Sr<sub>3</sub>CrO<sub>6</sub> (space group C2/m, monoclinic) / ML-hybrid DFT (HSE06) / predicted band gap E<sub>g</sub> 1.53 eV
largely disordered Pb3Ru on amorphous HfO2 with 2 O/nm² between them / ML-DFT (r2SCAN) (remark: a learned potential made the glass) / work of separation with slabs frozen at the interface geometry 1.22 J/m^2